Machine-learning estimates, not calculations

Ti2AlC(0001) grown on Ba2HfS4(001) by ML-estimated r2SCAN+rVV10 (remark: this method failed a lab check: work of separation) → work per unit area to separate the interface into two free surfaces 1.8 J/m2
TaO2(110) grown on Mg(0001) by ML-estimated r2SCAN+rVV10 → work per unit area to separate the interface into two free surfaces 1.9 J/m2
β-W(100) grown on Nb3Se4(10-10) by ML-estimated r2SCAN+rVV10 → work per unit area to separate the interface into two free surfaces 2.7 J/m2
Bi2Te2Se(0001) grown on MgCN2(11-20) by ML-estimated r2SCAN+rVV10 → work per unit area to separate the interface into two free surfaces 0.3 J/m2